Estimates, from a fitted model

Table. ML-estimated highest phonon frequency [cm⁻¹].
Pb0.59Sn0.41Te | 37.0
LiCu1.6Pd0.4P2 | 496
HfS1.82Se0.18 | 334
BaCuCl4 | 327
KB6 | 1227
As2O2F3 | 873
Br2FeH4N2Zr6 | 1019
Sr2MnFeO5 (space group Pnma) | 734